Estimates, from a fitted model

# ML-estimated C44 [GPa]; ML-estimated melting point T_m [kelvins]; ML-estimated Debye temperature [K]; ML-estimated shear modulus [gigapascals]; ML-estimated bulk modulus [GPa]
hexagonal Ir3Mo0.98Ni0.02 (P6_3/mmc, #194): 175 2537 422 200 340
Mg0.04Fe0.96O: 53 1642 464 53 157
GaW: 107 1806 343 100 208
Lu3Fe2: 27.2 1268 210 28 71
Sr0.02Eu4.98Co3: 11.7 858 149 13 28.5
Fe0.2Ni3.8: 130 1657 465 80 192
N0.04C0.96: 53 1842 1011 100 125
MnNi2Si: 111 1470 351 49 168
CsMnH3: 10.7 821 231 13 19.7
F6Se: 2.46 154 152 4.3 6.9
SNi2O2C: 34.9 1167 394 41 87
YMnNi: 42.7 1290 287 37 84
Fe2.925Ca0.081Ni0.069Ga0.038Al1.862Ge3O12: 89 1667 611 90 181
Ir2O7Sb2: 110 1542 423 90 180
PbMg0.23Nb0.77O3: 61 1424 331 49 98
Zn36Ga5Cu8: 37.9 801 341 45 87
Mg3Al2Ir0.3Si2.7O12: 94 1855 737 90 166
B2Ce: 103 2476 547 110 143
Al3Pd10: 87 1645 327 62 176
O11Tb2TiZr3: 82 2169 516 80 163
K0.05Na4.95ReO6: 41.3 1235 397 36 60
C3Na: 8.1 1146 412 21 38.9
Ca0.0148Mg0.08Al1.99Zn0.7252Fe0.18O4: 142 1998 758 100 212
CoPd4: 90 1562 306 61 185